{"compound": "AlO2Rb", "space_group": "Fd-3m", "method": "ML-DD-r²SCANH with spin-orbit coupling", "predicted band gap [eV]": 7.51}
{"compound": "Ba2CdIrO6", "space_group": "Fm-3m", "method": "ML-hybrid DFT (HSE06)", "predicted band gap [eV]": 1.84}
{"compound": "AlBa2BrO7Si2", "space_group": "P4bm", "method": "ML-hybrid DFT (HSE06)", "predicted band gap [eV]": 5.90}
{"compound": "Bi16O40PbS7", "space_group": "P1", "method": "ML-hybrid DFT (HSE06)", "predicted band gap [eV]": 3.56}
{"compound": "In3MoO6", "space_group": "Ia-3", "method": "ML-hybrid DFT (HSE06)", "predicted band gap [eV]": 1.30}
{"compound": "AcGaO6SrTi", "space_group": "F-43m", "method": "ML-HSE06+D3", "predicted band gap [eV]": 4.92}
{"compound": "C9H9Cl2N3O3S", "space_group": "P-1", "method": "ML-hybrid DFT (HSE06)", "predicted band gap [eV]": 4.06}
{"compound": "Cd3Cs4O5", "space_group": "C2/c", "method": "ML-hybrid DFT (HSE06)", "predicted band gap [eV]": 2.45}